Estimates for ideal, clean interfaces

formula	functional	work of separation [J/m²]
F-43m AlAs (100)/R-3m Ca2AsI (10-14) junction	ML-estimated r²SCAN+rVV10	0.9